We used a machine-learned model to estimate what the named method would give for every value below; these are not calculations or measurements. Some random noise has been added.

Going by ML-r2SCAN+rVV10, the relaxed work of separation (impurity left on the energetically preferred surface) for Pt3Sn(111) in contact with rutile-type MgF2(101) across an interface containing S at a coverage of 1/2 ML (remark: this method failed a lab check: a work of adhesion's change between two substrates) should be 0.57 J/m².
With the ML-HSE06 functional, the neutral-pair binding energy (positive when the pair is more stable than its separate neutral parts) for interstitial Ag and the Ta_i defect on neighbouring sites in SiGe (F-43m) works out to 0.8 eV.
For Ta(110) on molybdenum disilicide-type MoSi2(001) with O at a dose of 2.2e14 cm^-2 where the two meet (remark: this method has passed no lab check, and failed one on pairs that react), ML-r2SCAN+rVV10 gives the film-substrate work of separation (including relaxation, with the impurity remaining on the surface where it is more stable) as about 3.5 J/m².
ML-r2SCAN | Sb at a site normally held by Si at the junction of HfN (rock salt) and SiGe(110) (remark: an idealized interface) | dopant segregation energy (positive if the dopant prefers the semiconductor interior to every interface site) | -1.70 eV
The relaxed adhesion energy (work per area to split the interface, minimized over which surface keeps the impurity) that ML-r2SCAN assigns to the Al(111)/calcium hexaboride-type LaB6(111) interface with 2/3 ML of N (remark: not checked against measurements) is 1.1 J/m2.
For the work of separation of RuAl(110) on SrHfO3(001) (orthorhombic perovskite structure) with 2.1 S atoms per square nanometre trapped beneath the film (remark: not checked against measurements), ML-r2SCAN yields about 0.55 J/m2.
The ML-r2SCAN+rVV10 data give the relaxed interfacial work of separation for Mg(0001) on LaB6(111) (calcium hexaboride structure) with an amount of C equivalent to 0.92 ML trapped beneath the film (remark: this method has passed no lab check, and failed one on pairs that react) as 1.2 J/m².
Method: ML-r2SCAN; property: interfacial work of separation; structure: Rh(111) on TiO2(101) (rutile structure) with a sheet density of 7.0e14 S atoms per cm² trapped beneath the film (remark: not checked against measurements); value: 0.04 J/m².
Applied to S at an interstitial site with Pt on the Si sublattice as its nearest neighbour in Si, ML-HSE06 gives the binding energy (energy released when two neutral defects form a neutral pair) as 1.1 eV.
Our ML-r2SCAN estimate of the relaxed separation energy per unit area for the Au(111)/Mo-ended Mo3Si(001) (A15 structure) junction incorporating C at an areal density of 3.5 nm^-2 (remark: not checked against measurements) is 1.8 J/m2.
Turning to the Mn_i defect at the Si(001) face beneath a layer of YCu5 (remark: an idealized interface), the ML-r2SCAN dopant segregation energy (positive if the dopant prefers the semiconductor interior to every interface site) amounts to about -1.8 eV.
The value we adopt for the ML-HSE06 sequential binding energy (energy with which the preformed neutral cluster holds one further neutral interstitial) of the defect in Si (Fd-3m) made by adding the vanadium interstitial to a vacant site bordered by three Sn in substitutional positions is about 2.3 eV.
